Machine-learning estimates, not calculations

[surrogate r²SCAN+rVV10] P2/c Lu2WO6(001)/I-42d copper aluminum disulfide (110) interface: work of separation = 1.76 J/m²
[surrogate r²SCAN+rVV10] P6/mmm LaZn5(10-10)/P4/mmm MnIr(110) interface: work of separation = 3.56 J/m²
[surrogate r²SCAN+rVV10] P2_1/c Pd7Se2(10-1)/P4_2/mnm molybdenum dioxide (001) interface: work of separation = 1.62 J/m²
[surrogate r²SCAN+rVV10] I4/mcm Ir3Si(110)/R-3m Ge4As2Te7(0001) interface (remark: this method failed a lab check: work of separation): work of separation = 2.9 J/m²